Estimates, from a fitted model

For each compound: ML-estimated volume per atom [Å³]; ML-estimated incompressibility [GPa]
Sr₄LiMo₂N₇ 16.3 75
NbSbTe₂O₈ 14.5 49.0
RbV₁₀S₁₆ 17.5 76
NiHCO₃ 9.5 61
CeErZn₃P₄ 20 76
KNi₂V₃Cu₂O₁₂ 11.9 90
PbP₂C₂O₂ [C2/c] 17.4 24.6
KNaO [I4̄m2] 17.2 40.0
KCr2GaO8 14.9 31.9
Sr6AlH5O3F3 15.4 60
SrSb₇PS₇Br 27 29.3
Co₂Ni₃Se₂ 13.3 121
Cd2H6C6N9Cl [Pnma] 13.4 15.0
AlTl₂FeS₆ [P1] 24 26.6
AsSeO₂F₅ 14.8 15.1
PH3NCl2O3 14.1 12.8
MgTeO₄ 11.0 154
Sc₂S₃O₉ [P6₃/m] 15.3 16.5
P₂WO₆ 13.5 47.2
PIF₁₂ 14.4 10.6
CoCu₃TiO₆ [C2/c] 10.7 138
Ce₃GeAu₅ 23 84
Ba₂Ga₂H₂I₁₀O 36 14.5
LiCa2Al(CN2)4 12.6 72
Pd₂Bi₂O₇ [Fd3̄m] 12.5 166
LiPrTiO₄ 12.0 124
HfAg2Te3 27 36.7
K₂BaSO₄Cl₂ 21 27.6
Li₂Al₂SnSe₆ 25 28.6
RbCr₂P₃O₁₂ 12.9 62
ClF₅ 15.0 8.1
Gd₀.₉₅Pr₀.₀₅Fe₅ 14.7 114